Surrogate-model predictions

Formula & Functional & Remark & Work of separation [J/m²] \\
\hline
Ga(010)/NaF(110) (rock salt structure) stack & ML-r2SCAN+rVV10 & this method failed a lab check: a work of adhesion's change between two substrates & 0.35 \\
CuZn(110)/ZnTiO$_3$(10$\bar{1}$4) (ilmenite structure) stack & ML-r2SCAN+rVV10 & this method failed a lab check: a work of adhesion's change between two substrates & 1.03 \\
I4/mmm WSi2(001) on Cmcm NiB(111) & ML-r2SCAN+rVV10 & - & 2.9 \\
cubic PbS(110) with a tetragonal Pb$_2$ZrTiO$_6$(100) [perovskite (110)] overlayer & ML-r2SCAN+rVV10 & - & 0.98 \\